Estimated by a model fitted to DFT

[ML-predicted r²SCAN+rVV10] trigonal BaMg2As2(0001) with a cubic SrMg(111) overlayer (remark: this method failed a lab check: work of separation): work of separation (WoS) = 1.04 J/m²
[ML-predicted r²SCAN+rVV10] monoclinic BiVO4(010) with a MAX-phase Ti2GaN(0001) overlayer (remark: this method failed a lab check: work of separation): work of separation (WoS) = 4.08 J/m²
[ML-predicted r²SCAN+rVV10] P4132 Ta3Al2C(100) on I4/mmm Sr4P2O(001) (remark: this method failed a lab check: work of separation): work of separation (WoS) = 2.03 J/m²
[ML-predicted r²SCAN+rVV10] bcc Nb(110) with a cubic YIr2(111) overlayer: work of separation (WoS) = 3.98 J/m²
[ML-predicted r²SCAN+rVV10] orthorhombic YGe3(021) with a β-WP2(111) overlayer: work of separation (WoS) = 2 J/m²
[ML-predicted r²SCAN+rVV10] cubic VN(100) with a tetragonal TiAl3(112) overlayer: work of separation (WoS) = 1.98 J/m²
[ML-predicted r²SCAN+rVV10] tetragonal Ta2Se(001) with a hexagonal Nb3S4(11-20) overlayer: work of separation (WoS) = 0.46 J/m²
[ML-predicted r²SCAN+rVV10] R-3m NaN3(01-12) on P21 Te2O5(001): work of separation (WoS) = 0.45 J/m²
[ML-predicted r²SCAN+rVV10] α-V3S(110) with a tetragonal Sr2Nb5O9(001) overlayer: work of separation (WoS) = 1.98 J/m²
[ML-predicted r²SCAN+rVV10] Sr(111) on CaWO4(112) (scheelite structure) (remark: this method failed a lab check: a work of adhesion's change between two substrates): interfacial cleavage energy = 0.91 J/m²
[ML-predicted r²SCAN+rVV10] cubic HfW2(100) with a bcc W(110) overlayer: work of separation (WoS) = 5.71 J/m²
[ML-predicted r²SCAN+rVV10] Fm-3m HfB12(111) on P6/mmm MgB2(10-11): work of separation (WoS) = 3.53 J/m²
[ML-predicted r²SCAN+rVV10] Cmcm Hf3AlN(001) on Cmcm Al2TiO5(010) (remark: this method failed a lab check: work of separation): work of separation (WoS) = 1.98 J/m²
[ML-predicted r²SCAN+rVV10] fcc Ni(111) with a cubic SrTl(110) overlayer: work of separation (WoS) = 2.48 J/m²
[ML-predicted r²SCAN+rVV10] orthorhombic Rb2PtS2(011) with a fcc Ag(100) overlayer (remark: this method failed a lab check: work of separation): work of separation (WoS) = 0.52 J/m²
[ML-predicted r²SCAN+rVV10] interface between Al(001) and Mo2B(101) (remark: this method has passed no lab check, and failed one on pairs that react): interfacial cleavage energy = 4.1 J/m²
[ML-predicted r²SCAN+rVV10] Pmmn CuTe(001) on Pnnm RuSb2(010) (remark: this method failed a lab check: work of separation): work of separation (WoS) = 0.36 J/m²
[ML-predicted r²SCAN+rVV10] hexagonal Cd(0001) with an orthorhombic Pt2Ge3(100) overlayer: work of separation (WoS) = 1.91 J/m²
[ML-predicted r²SCAN+rVV10] CsCl-type LiTl(100) with a L21 Co2FeAl(111) overlayer: work of separation (WoS) = 2.45 J/m²
[ML-predicted r²SCAN+rVV10] interface between Zn(0001) and corundum-structured Ga2O3(11−20) (remark: this method failed a lab check: a work of adhesion's change between two substrates): interfacial cleavage energy = 0.67 J/m²
[ML-predicted r²SCAN+rVV10] orthorhombic InSbS3(001) with a palmierite-type Ba3P2O8(0001) overlayer: work of separation (WoS) = 0.27 J/m²
[ML-predicted r²SCAN+rVV10] orthorhombic Y3TaO7(010) with a CsCl-type SmRh(100) overlayer (remark: this method failed a lab check: work of separation): work of separation (WoS) = 1.77 J/m²
[ML-predicted r²SCAN+rVV10] WC-type ZrTe(10-11) with a hexagonal Ti5Si3(10-10) overlayer: work of separation (WoS) = 2.89 J/m²
[ML-predicted r²SCAN+rVV10] Pm-3m TmAu(110) on Pm-3m NiAl(110): work of separation (WoS) = 2.74 J/m²